Estimated by a model fitted to DFT

* C2/m Ti8Se3(001) on Fm-3m NbN(100): estimated r2SCAN+rVV10 work of separation 2.55 J m-2
* δ-Ni2Si (001)/monoclinic Nb2O5 (100): estimated r2SCAN+rVV10 (remark: this method failed a lab check: work of separation) work of separation 1.33 J m-2
* C2/m CuAl(11-2) on F-43m TiPtSn(110): estimated r2SCAN+rVV10 (remark: this method failed a lab check: work of separation) work of separation 2.84 J m-2
* bcc V (110)/cubic Ge (100): estimated r2SCAN+rVV10 (remark: this method failed a lab check: work of separation) work of separation 2.95 J m-2